Surrogate-model predictions for known or invented materials.

With ML-r2SCAN+U, we obtain for Zn3MnFe8O16 (space group P-4m2) (at T = 300 K) an isotopically pure lattice thermal conductivity of 18.5 W/(m K). Calculations on amorphous Ni95Ge5 oxide with ML-r2SCAN with HSE06's shift (remark: a learned potential made the glass; this method failed a lab check) yield an estimated Tauc gap of 3.82 eV. With ML-r²SCAN, we obtain for Ru7S5 (space group Pmm2) a plasma frequency of 2.64 eV. Calculations on TiCo3Ir12C4 (space group Amm2) with ML-r²SCAN yield a bulk modulus of 317 GPa. Calculations on trigonal magnesium bromide (0001) covered by hexagonal gallium nitride (0001)A with ML-r2SCAN+rVV10 (remark: this method failed a lab check) yield a work of separation of 0.38 J/m². Calculations on CaPd4In (space group F-43m) with ML-r²SCAN yield a shear modulus of 34.8 GPa. With ML-r2SCAN+rVV10, we obtain for a (1 1 2)-oriented surface of Sr2P4O12·6H2O (space group P-1) an ionization energy of 7.35 eV. Calculations on TaV2 on a boron phosphide (110) substrate with ML-r²SCAN yield an interface energy of 0.63 J/m². With ML-r2SCAN+rVV10, we obtain for Rh3SbTe (space group Cmcm) a shear modulus of 50 GPa. With ML-r2SCAN+rVV10, we obtain for matlockite-type neodymium oxychloride (001) covered by tetragonal diiron boride (101) (remark: this method failed a lab check) a work of separation of 0.57 J/m². With ML-HSE06, we obtain for amorphous Ge18Si18Ga7Se57 (remark: a learned potential made the glass) an estimated gap without tail states of 2.34 eV. With an ML model of a dielectric-dependent hybrid+SOC, we obtain for La0.5Y0.5Al0.75In0.25O3/YAl0.25In0.75O3, pseudomorphic on SrTiO3(001) (remark: this method failed a lab check) a hole barrier from the first layer into the second of -0.35 eV. Calculations on a neutral N vacancy in ZrTiTaN4 (space group Amm2) (N-rich) with ML-r²SCAN yield a formation energy of 2.97 eV. With ML-r²SCAN, we obtain for a ScY/a-Al2O3 gate stack, interfacial oxygen 2 nm⁻² (remark: a learned potential made the glass; this method failed a lab check) an effective work function of 3.35 eV. Calculations on Nd2Ge2O7 (space group Cm) with ML-r2SCANh (remark: without LO-TO splitting) yield a highest zone-center phonon frequency of 850 cm-1. With ML-r2SCAN+rVV10 with HSE06 band edges, we obtain for a Na_Cd center in Ag2CdSnSe3S (space group Cm) (at the defect's most favorable μ limit) (remark: further charges may be stable) a formation energy with Fermi level in mid gap of 0.63 eV. Calculations on a Te_Sr center in TeSrS3 (space group Pnma) (at the defect's most favorable μ limit) with ML-r2SCAN+rVV10 with HSE06 band edges (remark: further charges may be stable) yield a formation energy with Fermi level in mid gap of 0.79 eV. With ML-r²SCAN, we obtain for a (3 3 1)-oriented surface of MgBe3Te4 (space group P-43m) (from the bulk band edges) an ionization energy of 5.63 eV. With ML-HSE06+SOC, we obtain for In0.625Al0.0625Ga0.3125P/In0.125Al0.625Ga0.25As on Ge(110) (remark: this method failed a lab check) a hole barrier from the first layer into the second of -0.16 eV. Calculations on Mo3Ga on AlGaSb2(110) with ML-r²SCAN yield an interface energy of 1.38 J/m². Calculations on TlSn2VO8 (space group Cmmm) with ML-r²SCAN yield a mean electron effective mass of 0.92 m_e. With ML-r2SCAN+rVV10, we obtain for the BiSBr bilayer (remark: this method failed a lab check) a work of separation of 0.244 J/m². With ML-r²SCAN, we obtain for Rh2Si on diamond(111) an interface energy of 3.69 J/m². Calculations on La6HfO8(PO4)2 (space group C2) with ML-r²SCAN yield a hole mass of 6.8 m_e.